Values estimated by a neural network for materials that may not exist

When the (20-21) surface of YNi2Sn (P63/mmc) is calculated with ML-RPBE, the adsorption energy of Cl by RPBE is -2.27 eV.